Rough figures, taken from calculations and perturbed at random

approximate hybrid DFT (HSE06) predicts that Nb migration by the vacancy mechanism in HfO2 in Pca21 (polar orthorhombic, on Hf's site, paired with a vacancy of Hf, charge -3) (remark: The r2SCAN search in the smaller supercell gave a path whose top lies 0.3 eV above this path's highest saddle in that same cell) has a migration barrier height along [0 0 1] of 2.29 eV.